Surrogate-model predictions

{"compound": "monoclinic HfO2", "space_group": "P21/c", "system": "complex of a Ti atom occupying a Hf site and substitutional W on the Hf sublattice", "method": "ML-estimated HSE06", "complex binding energy for total charge -1 [eV]": 0.04}